Read every value below as a machine-learned estimate of what the stated method would give, not as a calculation or measurement. Some random noise has been added.

The ML-r2SCAN result for the segregation energy per dopant atom of Bi occupying one Si site at the plane of contact between Li and SiGe(001) (remark: an idealized interface) is -1.6 eV.
In ML-r2SCAN, the interface segregation energy (referenced to the dopant inside the semiconductor, negative if the best interface site attracts it) associated with the B interstitial at the junction of TiIr3 and Si(001) (remark: an idealized interface) is -3.2 eV.
Turning to the Ru_i defect at the boundary between Si(111) and a film of ReSi (relaxed from COD 4124670) (remark: an idealized interface), the ML-r2SCAN segregation energy amounts to -1.9 eV.
For the dopant segregation energy (best interface site relative to the semiconductor interior, negative if the interface is preferred) of an extra Pd atom between lattice sites at the Ge(111) face beneath a layer of NiGe (remark: an idealized interface), ML-r2SCAN yields about -1.39 eV.
For B substituting for Ge at the buried interface of amorphous Tm0.9Zn0.1O1.45-covered Ge(001) (remark: an idealized interface; a learned potential made the glass), the ML-r2SCAN interfacial segregation energy (energy at the preferred interface site, taking the semiconductor interior as zero) is about -3.9 eV.
Going by ML-r2SCAN, the interfacial dopant segregation energy for an extra Ti atom between lattice sites in the interfacial region of ScPd2Ga/Si(001) (remark: an idealized interface) should be -1.9 eV.
